Approximate values: calculated results with some random noise added.

Within approximate r2SCAN, the energy of segregation from the silicon interior to the interface for H_i at the Si$_{0.75}$Ge$_{0.25}$/Si(001) heterointerface (areal density 1.69 × 10¹⁴ cm⁻²) (remark: the alloy is an ordered stand-in) comes to about -0.05 eV.
If you need the interface segregation energy with respect to a bulk-like site in In$_{0.5}$Al$_{0.5}$P for Sc in place of Al, Ga or In at the interface of In0.5Al0.5P on In0.5Ga0.5P(001) (1.55×10¹⁴ per cm²), approximate r2SCAN gives 0.04 eV.
The entry for As replacing N at the interface between Al$_{0.25}$Ga$_{0.75}$N and the GaN(0001) substrate (areal density 2.85 × 10¹⁴ cm⁻²) records the approximate r2SCAN interface segregation energy with respect to a bulk-like site in GaN as about -0.04 eV.
Within approximate HSE06, the interface segregation energy with respect to a bulk-like site in Si$_{0.5}$Ge$_{0.5}$ for Si$_{0.5}$Ge$_{0.5}$ on Ge(001) with a substitutional B impurity (Ge or Si site) at the interface (areal density 1.55 × 10¹⁴ cm⁻²) (remark: the alloy is an ordered stand-in) comes to about -0.1 eV.
As for Sn replacing Al or Ga at the interface of AlAs grown on GaAs(001) (areal density 1.56 × 10¹⁴ cm⁻²), the interface segregation energy with respect to a bulk-like site in AlAs with approximate r2SCAN comes out at 0.0 eV.
When Te in place of As or P at the interface of In0.5Ga0.5P on GaAs(001) (0.78×10¹⁴ per cm²) is treated with approximate r2SCAN, the interface segregation energy with respect to a bulk-like site in In$_{0.5}$Ga$_{0.5}$P is about 0.01 eV.
The energy of segregation from the germanium interior to the interface for C_Ge or C_Si at the Ge/Si(111) interface (areal density 1.95 × 10¹⁴ cm⁻²), according to approximate HSE06, is -0.22 eV.
When Si replacing Al or Ga at the interface of AlAs grown on GaAs(001) (areal density 1.56 × 10¹⁴ cm⁻²) is treated with approximate HSE06, the interface segregation energy with respect to a bulk-like site in GaAs is 0.04 eV.
The entry for As_Ge or As_Si at the Si$_{0.5}$Ge$_{0.5}$/Si(001) interface (areal density 0.84 × 10¹⁴ cm⁻²) (remark: the alloy is an ordered stand-in) records the approximate r2SCAN interface segregation energy with respect to a bulk-like site in Si$_{0.5}$Ge$_{0.5}$ as about -0.1 eV.
If approximate r2SCAN is used for Be_Ge or Be_Si at the Ge/Si(110) interface (areal density 1.59 × 10¹⁴ cm⁻²), the resulting energy of segregation from the germanium interior to the interface is about 0.2 eV.
For Li as an interstitial at the interface of Ge on Si0.25Ge0.75(001) (1.59×10¹⁴ per cm²) (remark: the alloy is an ordered stand-in), the interface segregation energy with respect to a bulk-like site in Si$_{0.25}$Ge$_{0.75}$ at the approximate r2SCAN level of theory is about 0.1 eV.
Approximate r2SCAN energy of segregation from the silicon interior to the interface for S_Ge or S_Si at the Ge/Si(110) interface (areal density 0.8 × 10¹⁴ cm⁻²): about -0.16 eV.
What does approximate HSE06 give for the interface segregation energy with respect to a bulk-like site in GaN of Cd replacing Ga or In at the interface of In$_{0.25}$Ga$_{0.75}$N grown on GaN(0001) (areal density 2.85 × 10¹⁴ cm⁻²) (remark: a nearly equal site gives another shift)? about -0.26 eV.
Applied to Pb_Ge or Pb_Si at the Si$_{0.5}$Ge$_{0.5}$/Si(111) interface (areal density 0.65 × 10¹⁴ cm⁻²) (remark: the alloy is an ordered stand-in), approximate r2SCAN gives the interface segregation energy with respect to a bulk-like site in Si$_{0.5}$Ge$_{0.5}$ as about -0.1 eV.
Approximate HSE06 puts the interface segregation energy with respect to a bulk-like site in In$_{0.25}$Ga$_{0.75}$As for Ge in place of Ga or In at the interface of In0.25Ga0.75As on GaAs(001) (1.56×10¹⁴ per cm²) at about 0.1 eV.
Approximate r2SCAN energy of segregation from the germanium interior to the interface for In_Ge or In_Si at the Ge/Si$_{0.25}$Ge$_{0.75}$(001) heterointerface (areal density 0.79 × 10¹⁴ cm⁻²) (remark: the alloy is an ordered stand-in): about 0.03 eV.
